Estimates for ideal, clean interfaces

When Pbcn Mo2C(010) on P63/mmc Nb2AlC(0001) is calculated with ML-estimated r2SCAN+rVV10, the ideal work of separation is 5.2 J/m^2.
We ran ML-estimated r2SCAN+rVV10 on Pmmn Cu3Ge(100) on Pm-3m K3OI(110) (remark: this method failed a lab check: work of separation) and found that its ideal work of separation is 0.4 J/m^2.
We ran ML-estimated r2SCAN+rVV10 on PtTe(0001)/TaAs2(10-1) and found that its ideal work of separation is 0.5 J/m^2.
When Sr3P2O8(0001)/Mg4Ta2O9(0001) is calculated with ML-estimated r2SCAN+rVV10, the ideal work of separation is 2 J/m^2.
When P63/mmc Ti2InN(0001) on Pmmn Cu3Al(021) is calculated with ML-estimated r2SCAN+rVV10, the ideal work of separation is 4.1 J/m^2.
We ran ML-estimated r2SCAN+rVV10 on HgCdO2(010)/LiNbO2(0001) and found that its ideal work of separation is 1.2 J/m^2.
When V3Sb(100)/RbAlF4(001) is calculated with ML-estimated r2SCAN+rVV10 (remark: this method failed a lab check: work of separation), the ideal work of separation is 0.3 J/m^2.
We ran ML-estimated r2SCAN+rVV10 on NbO(100)/In(101) and found that its ideal work of separation is 2.3 J/m^2.
When Mg(10-10)/Ag2BaSnSe4(010) is calculated with ML-estimated r2SCAN+rVV10 (remark: this method failed a lab check: work of separation), the ideal work of separation is 1.2 J/m^2.
When CrSb(10-10)/LuTaO4(010) is calculated with ML-estimated r2SCAN+rVV10 (remark: this method failed a lab check: work of separation), the ideal work of separation is 0.2 J/m^2.
We ran ML-estimated r2SCAN+rVV10 on Pd(001) on SrO(110) (rock salt structure) (remark: this method failed a lab check: a work of adhesion's change between two substrates) and found that its ideal work of separation is 1.6 J/m^2.
We ran ML-estimated r2SCAN+rVV10 on Ni3Sn4(100)/hexagonal Si3N4(10-10) (remark: this method failed a lab check: work of separation) and found that its ideal work of separation is 2.2 J/m^2.
We ran ML-estimated r2SCAN+rVV10 on Si(111)/LiH(100) and found that its ideal work of separation is 0.9 J/m^2.
When Ta2Si(112)/AuSn(0001) is calculated with ML-estimated r2SCAN+rVV10, the ideal work of separation is 3.2 J/m^2.
We ran ML-estimated r2SCAN+rVV10 on Pd(111) bonded to TiSi2(111) (C54 structure) (remark: this method has passed no lab check, and failed one on pairs that react) and found that its ideal work of separation is 4 J/m^2.
When NiSi2(110)/Ti2GaC(0001) is calculated with ML-estimated r2SCAN+rVV10, the ideal work of separation is 4.4 J/m^2.
We ran ML-estimated r2SCAN+rVV10 on Fm-3m Au(111) on Pm-3m RbAu(110) (remark: this method failed a lab check: work of separation) and found that its ideal work of separation is 1.1 J/m^2.
We ran ML-estimated r2SCAN+rVV10 on CrB4(001)/Ca4As2O(101) (remark: this method failed a lab check: work of separation) and found that its ideal work of separation is 1.8 J/m^2.
We ran ML-estimated r2SCAN+rVV10 on Pd(110)/Ta(100) and found that its ideal work of separation is 5.2 J/m^2.
When Er(0001)/VIr3(111) is calculated with ML-estimated r2SCAN+rVV10, the ideal work of separation is 4.4 J/m^2.
When Al(100)/CoF2(100) is calculated with ML-estimated r2SCAN+rVV10 (remark: this method failed a lab check: work of separation), the ideal work of separation is 1.3 J/m^2.
We ran ML-estimated r2SCAN+rVV10 on I4/mmm TiAl3(101) on P-6m2 LiPd(0001) and found that its ideal work of separation is 3.7 J/m^2.
We ran ML-estimated r2SCAN+rVV10 on K3P(0001)/Mg2Sn(111) and found that its ideal work of separation is 0.7 J/m^2.
We ran ML-estimated r2SCAN+rVV10 on Bi2In4S9(001)/GaSb(110) and found that its ideal work of separation is 0.7 J/m^2.
We ran ML-estimated r2SCAN+rVV10 on Pm-3m LaCd(100) on P63/mmc LaSeF(10-12) (remark: this method failed a lab check: work of separation) and found that its ideal work of separation is 1.5 J/m^2.
We ran ML-estimated r2SCAN+rVV10 on Al(111) on VC(001) (rock salt structure) (remark: this method has passed no lab check, and failed one on pairs that react) and found that its ideal work of separation is 1.8 J/m^2.
When Fm-3m Mg2Sn(110) on I41/a AgTcO4(112) is calculated with ML-estimated r2SCAN+rVV10, the ideal work of separation is 1.7 J/m^2.
When Pm-3m HfIr3(110) on Pnma FeB(210) is calculated with ML-estimated r2SCAN+rVV10, the ideal work of separation is 4.6 J/m^2.
We ran ML-estimated r2SCAN+rVV10 on Sb(0001) bonded to HfC(001) (rock salt structure) (remark: this method has passed no lab check, and failed one on pairs that react) and found that its ideal work of separation is 0.8 J/m^2.
When NiS(10-11)/ZrH2(112) is calculated with ML-estimated r2SCAN+rVV10, the ideal work of separation is 2.5 J/m^2.
We ran ML-estimated r2SCAN+rVV10 on Hf(0001) on LiYF4(112) (scheelite structure) (remark: this method failed a lab check: a work of adhesion's change between two substrates) and found that its ideal work of separation is 0.9 J/m^2.
We ran ML-estimated r2SCAN+rVV10 on MoC(11-20)/Ni2Si(101) and found that its ideal work of separation is 4 J/m^2.